Estimates for ideal, clean interfaces

{"formula": "hexagonal Re(10-10) on top of body-centered cubic W(100)", "xc": "ML-predicted r2SCAN+rVV10", "W_sep [J m⁻²]": 5.66}
{"formula": "orthorhombic ZnSiN2(010) on top of hexagonal CdSe(10-10)", "xc": "ML-predicted r2SCAN+rVV10", "W_sep [J m⁻²]": 0.69}